Compound; Theory; Remark; Electron barrier from the first layer into the second [eV]
InP/In0.75Al0.25As interface, (001) orientation, at the in-plane lattice constant of Al0.5625Ga0.4375Sb; ML-HSE06 with spin–orbit coupling; this method failed a lab check; -0.13